The following values are all machine-learning estimates of the named functional's results, rather than calculations or measurements. Some random noise has been added.

ML-predicted r2SCAN puts the interfacial dopant segregation energy for the PtGe2/Si(110) interface with P on a host lattice site (remark: an idealized interface) at -0.98 eV.
Here the solute segregation energy (energy with the dopant at its preferred interface site less that with it in the semiconductor) for substitutional C on the Si site at an interface site in the Ta2B/Si(110) stack (remark: an idealized interface) is given by ML-predicted r2SCAN as -0.5 eV.
ML-predicted r2SCAN segregation energy per dopant atom for the O interstitial located at the Ge(001)/amorphous Al0.8Y0.2O1.5 boundary (remark: an idealized interface; a learned potential made the glass): -0.2 eV.
For a system consisting of N at an interstitial site at the interface of amorphous ScTaO4 on Si(001) (remark: an idealized interface; a learned potential made the glass), the ML-predicted r2SCAN bulk-to-interface transfer energy (dopant energy at the best interface site minus that in the semiconductor) is -1.3 eV.
Note that the ML-predicted r2SCAN interfacial segregation energy for Cr at an interstitial site where Na meets Ge(110) (remark: an idealized interface) is -1.21 eV.
In ML-predicted r2SCAN, the dopant segregation energy (best interface site relative to the semiconductor interior, negative if the interface is preferred) associated with the Ti2N/Si(001) heterointerface hosting Zn at an interstitial site (remark: an idealized interface) is -2.04 eV.
